# Learned estimates of DFT results for known or invented materials (not first-principles results)

ML-r2SCAN+rVV10 run on two-layer Ba2CuS2I2 slab (remark: this method failed a lab check) finished: reversible work of separation per unit interface area = 0.262 J/m2
ML-r2SCAN+rVV10 run on two-layer CuSe slab (remark: this method failed a lab check) finished: reversible work of separation per unit interface area = 0.374 J/m2
ML-r2SCAN+rVV10 run on two-layer Mg2Ga2Se5 slab (remark: this method failed a lab check) finished: reversible work of separation per unit interface area = 0.250 J/m2
ML-r2SCAN+rVV10 run on two-layer SiP slab (remark: this method failed a lab check) finished: reversible work of separation per unit interface area = 0.255 J/m2
ML-r2SCAN+rVV10 run on two-layer NaSeSO3F3 slab (remark: this method failed a lab check) finished: reversible work of separation per unit interface area = 0.186 J/m2
ML-r2SCAN+rVV10 run on two-layer GeSb2Te4 slab (remark: this method failed a lab check) finished: reversible work of separation per unit interface area = 0.328 J/m2
ML-r2SCAN+rVV10 run on two-layer FeO(OH) slab (remark: this method failed a lab check) finished: reversible work of separation per unit interface area = 0.912 J/m2
ML-r2SCAN+rVV10 run on two-layer MoCdSO6 slab (remark: this method failed a lab check) finished: reversible work of separation per unit interface area = 0.452 J/m2
ML-r2SCAN+rVV10 run on two-layer FeCl2 slab (remark: this method failed a lab check) finished: reversible work of separation per unit interface area = 0.207 J/m2
ML-r2SCAN+rVV10 run on two-layer Al2Te3 slab (remark: this method failed a lab check) finished: reversible work of separation per unit interface area = 0.221 J/m2
ML-r2SCAN+rVV10 run on two-layer CrPS3 slab (remark: this method failed a lab check) finished: reversible work of separation per unit interface area = 0.270 J/m2
ML-r2SCAN+rVV10 run on two-layer Ni2GaTe2 slab (remark: this method failed a lab check) finished: reversible work of separation per unit interface area = 0.372 J/m2
ML-r2SCAN+rVV10 run on two-layer AlSnTe slab (remark: this method failed a lab check) finished: reversible work of separation per unit interface area = 0.234 J/m2
ML-r2SCAN+rVV10 run on two-layer La2PS2 slab (remark: this method failed a lab check) finished: reversible work of separation per unit interface area = 0.317 J/m2
ML-r2SCAN+rVV10 run on bilayer SrI2(H2O)2 (remark: this method failed a lab check) finished: reversible work of separation per unit interface area = 0.408 J/m2
ML-r2SCAN+rVV10 run on two-layer NaAuI4 slab (remark: this method failed a lab check) finished: reversible work of separation per unit interface area = 0.240 J/m2
ML-r2SCAN+rVV10 run on two-layer CsMg5Br11 slab (remark: this method failed a lab check) finished: reversible work of separation per unit interface area = 0.217 J/m2
ML-r2SCAN+rVV10 run on two-layer TaCaSe3 slab (remark: this method failed a lab check) finished: reversible work of separation per unit interface area = 0.325 J/m2
ML-r2SCAN+rVV10 run on two-layer ZrSeS4 slab (remark: this method failed a lab check) finished: reversible work of separation per unit interface area = 0.260 J/m2
ML-r2SCAN+rVV10 run on two-layer Ta2NiTe6 slab (remark: this method failed a lab check) finished: reversible work of separation per unit interface area = 0.350 J/m2
ML-r2SCAN+rVV10 run on two-layer Co2Te3 slab (remark: this method failed a lab check) finished: reversible work of separation per unit interface area = 0.606 J/m2
ML-r2SCAN+rVV10 run on bilayer P2Te3 (remark: this method failed a lab check) finished: reversible work of separation per unit interface area = 0.329 J/m2
ML-r2SCAN+rVV10 run on bilayer AgCSeO3F3 (remark: this method failed a lab check) finished: reversible work of separation per unit interface area = 0.191 J/m2
ML-r2SCAN+rVV10 run on two-layer NbPtTe4 slab (remark: this method failed a lab check) finished: reversible work of separation per unit interface area = 0.375 J/m2